ML estimates:

## rhombohedral BaRhPtAl [R3m]
ML-DFT-r2SCAN results
plasma frequency: 4.01 eV